Learned estimates of DFT results for real and hypothetical materials:

According to ML-r2SCAN+U, NaNiF3 (Pm-3m) has an ω_max of 590 cm-1. At the ML-r2SCAN meta-GGA level, Y₃SnHf (Pm-3m, no. 221) shows an ω_max of 176 cm-1. At the ML-r2SCAN meta-GGA level, ZrAg3 (I4/mmm) shows an ω_max of 192 cm-1. At the ML-r2SCAN meta-GGA level, GdCrOS₂ (P2₁/m, no. 11) shows an ω_max of 585 cm-1. At the ML-r2SCAN meta-GGA level, Cd₂TaO₃ (C2/m, no. 12) shows an ω_max of 764 cm-1. At the ML-r2SCAN+rVV10 level, Ba₂LaAlS₅ (Cmc2₁, no. 36) shows an ω_max of 488 cm-1. According to ML-r2SCAN+U, Ca₃O₄ (Cmmm, no. 65) has an ω_max of 719 cm-1. According to ML-r2SCAN+U, MnFeTi(PO₄)₃ (R3c, no. 161) has an ω_max of 1246 cm-1. At the ML-r2SCAN+rVV10 level, SnICl (Pnma, no. 62) shows an ω_max of 236 cm-1. According to ML-r2SCAN+U, CoGaCrO4 (Imma) has an ω_max of 710 cm-1. According to ML-r2SCAN+U, SrPbGeO5 (C2/c) has an ω_max of 813 cm-1. At the ML-r2SCAN meta-GGA level, Ba₃SeS₂ (Immm, no. 71) shows an ω_max of 238 cm-1. According to ML-r2SCAN meta-GGA, Na₂CaTi₂Be₂P₂O₁₃ (Pna2₁, no. 33) has an ω_max of 1204 cm-1. According to ML-r2SCAN+U, SrNiPt₃O₈ (R-3m, no. 166) has an ω_max of 626 cm-1. According to ML-r2SCAN meta-GGA, Y14Mn12Rh4Se7 (Cmmm) has an ω_max of 249 cm-1. At the ML-r2SCAN+rVV10 level, Ta2Pt3Se8 (Pbam) shows an ω_max of 270 cm-1. At the ML-r2SCAN meta-GGA level, Y₉Sn₃N₂ (P-3m1, no. 164) shows an ω_max of 408 cm-1. According to ML-r2SCAN meta-GGA, Cu2MgSiSeO3 (Cm) has an ω_max of 941 cm-1. According to ML-r2SCAN meta-GGA, CaAl₂Ge₂O₈ (P-3, no. 147) has an ω_max of 1037 cm-1. At the ML-r2SCAN meta-GGA level, Ba₂As₂O₇ (C2/c, no. 15) shows an ω_max of 920 cm-1. At the ML-r2SCAN+rVV10 level, Sb₂C₄S₇O₇ (C2, no. 5) shows an ω_max of 1679 cm-1. At the ML-r2SCAN meta-GGA level, Ba₄PuO₆ (R-3c, no. 167) shows an ω_max of 509 cm-1. According to ML-r2SCAN meta-GGA, ZrCuGeBiO₆ (P1, no. 1) has an ω_max of 793 cm-1. According to ML-r2SCAN meta-GGA, Nd2W3O12 (Pbcn) has an ω_max of 1023 cm-1. According to ML-r2SCAN meta-GGA, TaMnCuAl (F-43m) has an ω_max of 351 cm-1. According to ML-r2SCAN+U, Rb₂FeF₅ (C2/c, no. 15) has an ω_max of 570 cm-1. According to ML-r2SCAN meta-GGA, Al₃Tl₃InBO₁₂ (C2, no. 5) has an ω_max of 1061 cm-1. According to ML-r2SCAN meta-GGA, La₂(SO₄)₃ (C2/c, no. 15) has an ω_max of 1306 cm-1. According to ML-r2SCAN+rVV10, ordered CaTe₀.₈Se₀.₂ (Immm, no. 71) has an ω_max of 243 cm-1. According to ML-r2SCAN meta-GGA, Na6Ca2(CO3)4(SO4) (Fd-3) has an ω_max of 1547 cm-1. According to ML-r2SCAN+rVV10, K18Te6IrSe3Br15 (R-3c) has an ω_max of 210 cm-1. According to ML-r2SCAN meta-GGA, CsH₄F₅ (I4₁/a, no. 88) has an ω_max of 2988 cm-1.